ML-r²SCAN+rVV10 predicts that C9H9N3O4 in P-1 has a hole mass of 8.2 m_e.